Properties predicted by machine learning for known or invented materials.

With ML-r²SCAN, we obtain for a (100)-oriented surface of Mg2AsN3 in Cmc21 a surface energy per unit area of 1.37 J/m^2.

Calculations on SiO2/HfO2 (amorphous, oxide dipole layer with Mg/Sc = 75/25) with ML-r²SCAN (remark: a learned potential made the glass; this method failed a lab check; the HfO2 is largely crystalline) yield a threshold-voltage change (ΔV_TH) of -0.312 V.

With ML-r2SCAN+rVV10, we obtain for amorphous Co54Ti46 oxide (remark: a learned potential made the glass) a density (d) of 4.66 g/cm3.

Calculations on Sr5Ta5Ga2B3F50 in P21/c with ML-r²SCAN yield an electron band mass of 32 m_0.